Calculated results with some random noise added

We ran approximate hybrid DFT (HSE06) on Ti incorporated on the Al sublattice paired with Zr incorporated on the Al sublattice (TiAl–ZrAl) in aluminum nitride and found that its transition level above valence band (-1/-2) is 5.3 eV.